| Compound | Symmetry | Theory | Estimated Eg [eV] |
|---|---|---|---|
| LaZrP2 | R-3m, no. 166 | ML-rev-vdW-DF2 | 0.00 |